- La4Co3Sb8 (P-4m2, no. 115): ML-r2SCAN shear modulus 37.6 GPa
- CoAlCrBSe6 (P1, no. 1): ML-r2SCAN+rVV10 shear modulus 30.4 GPa
- MgRuAl (Pnma, no. 62): ML-r2SCAN shear modulus 48.4 GPa
- Ca2LaAu2 (P4/mbm): ML-r2SCAN shear modulus 17.5 GPa